These calculated values have been blurred a little, so none is exact

diamond cubic Si, C-Ga pair (C_i–Ga_Si) by approximate DFT-HSE06 (remark: the host may rearrange around Ga_Si–C_i(+1)) => binding energy (positive if they attract) (Ga_Si(-1) + C_i(+1) + h⁺ → Ga_Si–C_i(+1)) 1.48 eV
monoclinic HfO2 [P21/c], Si on Hf's site next to Sr on Hf's site by approximate DFT-HSE06 => binding energy (positive if they attract) (Si_Hf(0) + Sr_Hf(-2) → Si_Hf–Sr_Hf(-2)) 0.94 eV